| formula | space group | system | functional | remark | result |
|---|---|---|---|---|---|
| Ba6Gd2W3O18 | #166 | - | ML-r²SCAN shifted to the HSE06 gap | - | direct optical absorption onset E_onset at 1 μm⁻¹ 4.3 eV |
| K2Pd4InGe3 | #115 | - | ML-r²SCAN | - | ħω of the lowest plasmon 12 eV |
| Na5InCl6 | #156 | - | ML-HSE06 | - | sub-bandgap reflectance 0.061 |
| BS (boron monosulfide) | #166 | fluorine incorporated on the sulfur sublattice | ML-r²SCAN+rVV10 with HSE06 band edges | further charges may be stable | trap depth Ec − Et (+1/0) 1.9 eV |
| CuHfO3 | #186 | neutral oxygen vacancy defect | ML-r²SCAN+U | - | ΔM_tot per vacancy 0.04 μB |
| La2S3 (lanthanum sulfide) | #160 | - | ML-r²SCAN+rVV10 | - | F_vib(50 K) 31 meV/atom |
| Ba2Pt(CN)6 | #162 | - | ML-r²SCAN with spin–orbit coupling | - | valence-band spin-splitting strength αv 0.000 eV Å |
| Zr4MnAg3 | #166 | - | ML-r²SCAN | - | spin polarization of the current 16 % |